| Compound | Space group | Functional | Highest longitudinal piezoelectric constant e [C m⁻²] |
|---|---|---|---|
| K3SbO4 | R3c, no. 161 | ML-r2SCAN+rVV10 and r2SCAN | 0.34 |
| Ba5Ca5Mg5Sb6As4 | Cmc21 | ML-r2SCAN+rVV10 and r2SCAN | 0.17 |
| Tl3AsS3 | P213 | ML-r2SCAN+rVV10 and r2SCAN | 0.45 |
| Ni3Y3B5O15 | P63mc, no. 186 | ML-DFT-r2SCAN | 0.27 |
| Zr3O3N2 | Cm, no. 8 | ML-DFT-r2SCAN | 0.41 |
| Ga2InP3 | Cmc21, no. 36 | ML-DFT-r2SCAN | 0.11 |
| Cd2Sn2AsP3 | Pmc21 | ML-r2SCAN+rVV10 and r2SCAN | 0.09 |
| ordered Zn0.5Mg0.5F2 | Pnc2, no. 30 | ML-r2SCAN+U and HSE06 | 0.15 |
| CaVW2O7 | P1 | ML-r2SCAN+U and HSE06 | 1.10 |
| K3LiMg4P12O36 | P4mm | ML-DFT-r2SCAN | 0.23 |
| TmYO4 | Cm, no. 8 | ML-r2SCAN and PBEsol+U | 0.28 |
| AlGaCa2S5 | Ima2, no. 46 | ML-DFT-r2SCAN | 0.59 |
| V2Pb3O8 | C2, no. 5 | ML-DFT-r2SCAN | 2.48 |
| Cu12AlSr3O10 | P41212, no. 92 | ML-DFT-r2SCAN | 0.06 |
| BaCo(CO3)Rh2 | P63 | ML-r2SCAN+U and HSE06 | 0.24 |
| InK3S3 | P213, no. 198 | ML-r2SCAN+rVV10 and r2SCAN | 0.21 |